Values estimated by a neural network (not calculations)

Crystal & Functional & Remark & Density [g/cm³] \\
\hline
amorphous Ge39Ga36Al25 oxide & ML-r²SCAN+rVV10 & a learned potential made the glass & 4.35 \\
a-(Ta$_2$O$_5$)$_{0.724}$(TiO$_2$)$_{0.155}$(PbO)$_{0.121}$ & ML-r²SCAN+rVV10 & a learned potential made the glass & 7.34 \\
a-Co$_8$Te$_9$Se$_{83}$ (at.%) & ML-r²SCAN+rVV10 & a learned potential made the glass & 4.47 \\
amorphous Fe52B42Cu6 & ML-r2SCAN & a learned potential made the glass & 6.91 \\
amorphous Ni68Si19Al13 oxide & ML-r²SCAN+rVV10 & a learned potential made the glass & 4.37 \\
amorphous Co$_{65}$Hf$_{17}$Ta$_{10}$Nb$_8$ alloy (at.%) & ML-r2SCAN & a learned potential made the glass & 11.44 \\
a-(CaO)$_{0.44}$(ZnO)$_{0.36}$(WO$_3$)$_{0.2}$ & ML-r²SCAN+rVV10 & a learned potential made the glass & 5.02 \\
amorphous Mg55Zr45 & ML-r2SCAN & a learned potential made the glass & 3.89 \\